Estimated by a model fitted to DFT

At the ML-predicted HSE06 level, a complex of carbon replacing silicon and calcium replacing silicon (CSi–CaSi) in α-quartz silica (remark: shallow levels aren't counted) shows a (0/+1) donor level above the valence band of 1.32 eV.

According to estimated HSE06, a complex of chlorine replacing silicon and silicon on the carbon site (ClSi–SiC) in 4H-silicon carbide in No. 186 (remark: shallow levels aren't counted) has a (+2/+3) triple donor level above the valence band of 0.72 eV.